Task: estimate the ML-DFT (r2SCAN) result for Ca3Al on amorphous SiO2 (remark: a learned potential made the glass; this method failed a lab check).
Answer: effective work function (EWF) 2.9 eV